Estimated by a model fitted to DFT

Fe (110)–corundum-structured Ga2O3 (11−20) interface
functional: estimated r2SCAN+rVV10
remark: this method failed a lab check: a work of adhesion's change between two substrates
work of separation: 2.2 J/m²

P63/mmc Zr2InN(0001) on C2/c BiO2(100)
functional: estimated r2SCAN+rVV10
remark: this method failed a lab check: work of separation
work of separation: 7.3 J/m²

Pm-3m ZrRu(110) on Pnma LaGaO3(001)
functional: estimated r2SCAN+rVV10
remark: this method failed a lab check: work of separation
work of separation: 2.6 J/m²

cubic FeNi3 (111) grown on trigonal GeO2 (10-11)
functional: estimated r2SCAN+rVV10
remark: this method failed a lab check: work of separation
work of separation: 1.9 J/m²

trigonal SrMg2As2 (0001) grown on hexagonal PbI2 (0001) [4H polytype]
functional: estimated r2SCAN+rVV10
work of separation: 0.3 J/m²

I4/mmm TaNi2(001) on P-62m Pt2Ge(10-11)
functional: estimated r2SCAN+rVV10
work of separation: 4.1 J/m²

hexagonal C (0001) grown on tetragonal Ta3B2 (110)
functional: estimated r2SCAN+rVV10
work of separation: 1.5 J/m²

R-3c LaAlO3(10-14) on F-43m BP(110)
functional: estimated r2SCAN+rVV10
work of separation: 2 J/m²

orthorhombic Y3Ge4 (001) grown on fcc Ac (111)
functional: estimated r2SCAN+rVV10
work of separation: 1.9 J/m²

hexagonal Ti (10-11) grown on hexagonal WC (10-10)
functional: estimated r2SCAN+rVV10
work of separation: 6 J/m²

Pnma LaScO3(100) on P4mm PbTiO3(100)
functional: estimated r2SCAN+rVV10
work of separation: 1.9 J/m²

orthorhombic LaYO3 (100) grown on orthorhombic CaZrO3 (010)
functional: estimated r2SCAN+rVV10
work of separation: 1.5 J/m²